At the ML-r2SCAN+U shifted to the HSE06 gap level, Fr₂MnF₅ (P4/mmm, No. 123) shows a direct absorption edge (α = 1 μm⁻¹) of 5.87 eV.